Estimated by a model fitted to DFT

| compound | theory | remark | W_sep [J m⁻²] |
|---|---|---|---|
| P4/mmm PdHg(101)/P4132 Ta3Al2C(100) | ML-predicted r2SCAN+rVV10 | - | 2.96 |
| Pnma Ba3GeO(010)/Fm-3m KF(100) | ML-predicted r2SCAN+rVV10 | - | 0.42 |
| P63/mmc Be(0001) on Fd-3m YRh2(111) | ML-predicted r2SCAN+rVV10 | - | 3.12 |
| Fm-3m KCl(110)/R-3m CuRhO2(10-14) | ML-predicted r2SCAN+rVV10 | - | 0.48 |
| P4mm BaTiO3(210)/P-3m1 CaMg2Sb2(0001) | ML-predicted r2SCAN+rVV10 | - | 1.27 |
| P-3m1 TiTe2(0001)/Fm-3m Rb2Se(111) | ML-predicted r2SCAN+rVV10 | this method failed a lab check: work of separation | 0.25 |
| Pca21 ZrO2(210)/Pbca HfO2(011) | ML-predicted r2SCAN+rVV10 | - | 3.54 |
| R-3m LiPb(11-20)/P-3m1 SiTe2(0001) | ML-predicted r2SCAN+rVV10 | - | 0.76 |
| Fm-3m ZrO2(110)/Pnma YF3(010) | ML-predicted r2SCAN+rVV10 | - | 1.24 |
| Pnma NdScO3(100)/Cmcm Sr2Ta2O7(010) | ML-predicted r2SCAN+rVV10 | - | 1.29 |
| film of Au(111) on SiO2(001) (α-cristobalite type) | ML-predicted r2SCAN+rVV10 | this method failed a lab check: a work of adhesion's change between two substrates | 0.98 |
| I4/mmm Ca4P2O(001) on P42/mnm ZnF2(100) | ML-predicted r2SCAN+rVV10 | - | 1.44 |
| P4/mmm NbIr(101)/F-43m CdTe(100) | ML-predicted r2SCAN+rVV10 | this method failed a lab check: work of separation | 1.58 |
| P63/mmc Ti2GaN(10-10)/Pm-3m MgPd(100) | ML-predicted r2SCAN+rVV10 | - | 2.11 |
| film of Fe(110) on SiO2(001) (α-cristobalite type) | ML-predicted r2SCAN+rVV10 | this method failed a lab check: a work of adhesion's change between two substrates | 2.33 |
| film of Os(0001) on andalusite-structured Al2SiO5(101) | ML-predicted r2SCAN+rVV10 | this method failed a lab check: a work of adhesion's change between two substrates | 1.05 |
| Immm Sr2PdO3(101) on Fm-3m CaF2(111) | ML-predicted r2SCAN+rVV10 | - | 0.67 |
| F-43m GaN(100)/R-3c LaAlO3(11-20) | ML-predicted r2SCAN+rVV10 | - | 2.93 |
| Pm-3m CoGa(110) on Fd-3m Ge(100) | ML-predicted r2SCAN+rVV10 | this method failed a lab check: work of separation | 2.48 |
| Fe(110) on ScPO4(100) (zircon structure) | ML-predicted r2SCAN+rVV10 | this method failed a lab check: a work of adhesion's change between two substrates | 0.99 |
| Fm-3m TaC(100) on Fm-3m HgPo(100) | ML-predicted r2SCAN+rVV10 | - | 1.46 |
| I-42d CuAlTe2(001)/Fm-3m SnF3(100) | ML-predicted r2SCAN+rVV10 | - | 1.14 |
| P63/mmc Ti2GaC(0001)/P213 CoSi(111) | ML-predicted r2SCAN+rVV10 | - | 5 |
| Pm-3m Cu3Au(111)/P63/mmc Ti3SiC2(0001) | ML-predicted r2SCAN+rVV10 | - | 4.07 |
| Cmc21 Ca3Ti2O7(100)/P-31m CaSb2O6(10-12) | ML-predicted r2SCAN+rVV10 | - | 1.35 |
| film of Pd(111) on Pd-terminated delafossite-structured PdCoO2(0001) | ML-predicted r2SCAN+rVV10 | this method has passed no lab check, and failed one on pairs that react | 4.03 |
| I4/mmm Sr4As2O(001)/Fm-3m KCl(100) | ML-predicted r2SCAN+rVV10 | - | 0.34 |
| P63/mmc Ru(0001) on P63/mmc Hf3Al3C5(0001) | ML-predicted r2SCAN+rVV10 | - | 4.02 |
| Pm-3m ZrIr3(100)/P21/m HfTe3(001) | ML-predicted r2SCAN+rVV10 | - | 2.32 |
| I4/mmm SnF4(001) on Pnnm In4Se3(010) | ML-predicted r2SCAN+rVV10 | - | 0.26 |
| Pm-3m HoHg(110)/R-3m RbLaS2(10-14) | ML-predicted r2SCAN+rVV10 | this method failed a lab check: work of separation | 0.99 |
| film of Al(001) on zircon-structured YVO4(110) | ML-predicted r2SCAN+rVV10 | this method failed a lab check: a work of adhesion's change between two substrates | 0.91 |